Estimates, from a fitted model

ML-estimated Poisson's ratio:
F2 | 0.27
Er0.95Mg0.05 | 0.25
Ca2La2O10Se3 | 0.30
Ba0.42Sn2.1Sb9.9Ni4 | 0.27
cobalt(III) oxide | 0.28
C2Hf3Mg2N3 | 0.21
Ga2Mg3Nd2Pd2 | 0.31
B2Rh | 0.30
Cs3P | 0.32
Co2V [#194] | 0.30
GeScSr [#139] | 0.21
C2CdO6Sr | 0.33
CNNbZr | 0.22
Ti2V2S3N | 0.23
Pr2Mn3Ag9P7 | 0.31
LaCr0.6V0.4Sb3 | 0.30